Approximate values from a learned model for real and hypothetical materials (not first-principles results):

Cs₂CeMnSe₄ in P2/m, no. 10 | ML-HSE | estimated minimum direct energy gap: 1.4 eV
MgZnTe₂F₁₂ in C2/m, no. 12 | ML-HSE | estimated minimum direct energy gap: 6.4 eV
Y2H2BrCl3 in P3m1 | ML-HSE | estimated minimum direct energy gap: 5.2 eV
CaAg₂Te₂ in R3̄m, no. 166 | ML-HSE | estimated minimum direct energy gap: 1.7 eV
C₁₈H₁₆N₂O₄ in P1̄, no. 2 | ML-HSE | estimated minimum direct energy gap: 3.5 eV
InAlSnO₅ in Pm, no. 6 | ML-r²SCAN | estimated minimum direct energy gap: 2.6 eV
FrBiS₂ in C2/c, no. 15 | ML-HSE06+D3 | estimated minimum direct energy gap: 2.7 eV
CaFeNbO₅ in C2/c, no. 15 | ML-HSE | estimated minimum direct energy gap: 3.9 eV